# Estimates from a network trained on simulations for materials that may not exist (not calculations)

ML-r²SCAN gives a pair of Tl_Pm and Pm_Tl antisite defects in TlPm3N [Pm-3m, No. 221] (charge: 0) an energy cost of swapping two nearby atoms of 4.76 eV.

ML-r2SCAN+U predicts that a pair of Ni_Ti and Ti_Ni antisite defects in TiNiO3 [C2/m, No. 12] (charge: 0) has an energy cost of swapping two nearby atoms of 1.01 eV.

ML-r²SCAN gives a pair of Sn_Ti and Ti_Sn antisite defects in Ti7SnSr8O24 [I4mm, No. 107] (charge: 0) an energy cost of swapping two nearby atoms of -0.13 eV.

ML-r²SCAN gives a pair of As_Fe and Fe_As antisite defects in ReFeNbAs [P-3m1, No. 164] (charge: 0) an energy cost of swapping two nearby atoms of 2.05 eV.

ML-r²SCAN predicts that a pair of Sb_K and K_Sb antisite defects in K3SbS4 [Pmn2_1, No. 31] (charge: 0) has an energy cost of swapping two nearby atoms of 2.53 eV.

ML-r²SCAN gives a pair of In_Ni and Ni_In antisite defects in In4NiPr [Cmcm, No. 63] (charge: 0) an energy cost of swapping two nearby atoms of 1.62 eV.

ML-r²SCAN predicts that a pair of Ga_Rh and Rh_Ga antisite defects in GaRh3 [Pm-3n, No. 223] (charge: 0) has an energy cost of swapping two nearby atoms of 1.03 eV.

ML-r²SCAN gives a pair of Si_O and O_Si antisite defects in SrSi4O9 [P-6c2, No. 188] (charge: 0) an energy cost of swapping two nearby atoms of 10.15 eV.

ML-r2SCAN+rVV10 predicts that a pair of In_Sb and Sb_In antisite defects in In3SbSe3 [P2_13, No. 198] (charge: 0) has an energy cost of swapping two nearby atoms of 1.72 eV.

ML-r²SCAN predicts that a pair of Ni_Sc and Sc_Ni antisite defects in Sc2Ni2O5 [Pna2_1, No. 33] (charge: 0) has an energy cost of swapping two nearby atoms of 1.02 eV.

ML-r²SCAN gives a pair of K_Nb and Nb_K antisite defects in NbK7O6 [R3, No. 146] (charge: 0) an energy cost of swapping two nearby atoms of 2.69 eV.

ML-r²SCAN predicts that a pair of Cd_Pb and Pb_Cd antisite defects in Cd7Bi14Te4Pd5Pb14 [P-6m2, No. 187] (charge: 0) has an energy cost of swapping two nearby atoms of -0.01 eV.

ML-r²SCAN predicts that Cl and C on each other's sites in C10H7ClN2O2 [P21] (charge: 0) has an energy cost of swapping two nearby atoms of 2.64 eV.

ML-r²SCAN predicts that a pair of F_Ca and Ca_F antisite defects in Hg3CaF8 [Pm-3m, No. 221] (charge: 0) has an energy cost of swapping two nearby atoms of 4.89 eV.

ML-r²SCAN gives a pair of Sb_Al and Al_Sb antisite defects in Sb7Al4 [P2_12_12, No. 18] (charge: 0) an energy cost of swapping two nearby atoms of 1.36 eV.

ML-r²SCAN gives a pair of Ge_Sc and Sc_Ge antisite defects in Sc5GeO5 [C2/m, No. 12] (charge: 0) an energy cost of swapping two nearby atoms of 5.84 eV.

ML-r²SCAN gives a pair of Ag_Rh and Rh_Ag antisite defects in W2RhAgO8 [P2/c, No. 13] (charge: 0) an energy cost of swapping two nearby atoms of 1.79 eV.

ML-r²SCAN gives Sb and V on each other's sites in VSb2 [I4/mcm] (charge: 0) an energy cost of swapping two nearby atoms of 3.13 eV.

ML-r²SCAN gives a pair of Be_Co and Co_Be antisite defects in BeRuCoP [P2_1, No. 4] (charge: 0) an energy cost of swapping two nearby atoms of 0.96 eV.

ML-r²SCAN gives a pair of Pt_Sb and Sb_Pt antisite defects in PtNiSb4 [P2/m, No. 10] (charge: 0) an energy cost of swapping two nearby atoms of 2.52 eV.

ML-r2SCAN+rVV10 predicts that a pair of S_Se and Se_S antisite defects in W2SeS3 [P3m1, No. 156] (charge: 0) has an energy cost of swapping two nearby atoms of -0.17 eV.

ML-r²SCAN predicts that a pair of Pt_Ta and Ta_Pt antisite defects in Pt2Ta [Fd-3m, No. 227] (charge: 0) has an energy cost of swapping two nearby atoms of 1.70 eV.

ML-r²SCAN predicts that a pair of Fe_Zn and Zn_Fe antisite defects in Zn16Fe7Zr6 [Fm-3m, No. 225] (charge: 0) has an energy cost of swapping two nearby atoms of 0.15 eV.

ML-r²SCAN predicts that a pair of Ga_Re and Re_Ga antisite defects in Ga3Re2 [P-3m1, No. 164] (charge: 0) has an energy cost of swapping two nearby atoms of 1.70 eV.

ML-r2SCAN+rVV10 gives Hg and Be on each other's sites in BeHg3S4 [P-43m] (charge: 0) an energy cost of swapping two nearby atoms of 0.05 eV.

ML-r²SCAN gives a pair of Ga_Co and Co_Ga antisite defects in GaCo2Sr [Pnma, No. 62] (charge: 0) an energy cost of swapping two nearby atoms of 0.49 eV.

ML-r²SCAN gives a pair of Ga_Sn and Sn_Ga antisite defects in SnGa4O8 [C2/m, No. 12] (charge: 0) an energy cost of swapping two nearby atoms of 0.39 eV.

ML-r2SCAN+rVV10 gives Be and Si on each other's sites in LiAgBeSiS4 [Pc] (charge: 0) an energy cost of swapping two nearby atoms of 1.33 eV.

ML-r²SCAN predicts that a pair of Sr_Sb and Sb_Sr antisite defects in SrSbF5 [Pbcm, No. 57] (charge: 0) has an energy cost of swapping two nearby atoms of 1.27 eV.

ML-r²SCAN predicts that a pair of Ag_Zn and Zn_Ag antisite defects in AgZn5Ca [Immm, No. 71] (charge: 0) has an energy cost of swapping two nearby atoms of -0.10 eV.

ML-r²SCAN predicts that Zn and S on each other's sites in ZnSeS2 [Ama2] (charge: 0) has an energy cost of swapping two nearby atoms of 2.83 eV.

ML-r²SCAN predicts that a pair of Zn_Eu and Eu_Zn antisite defects in Zn11Eu [I4_1/amd, No. 141] (charge: 0) has an energy cost of swapping two nearby atoms of 2.84 eV.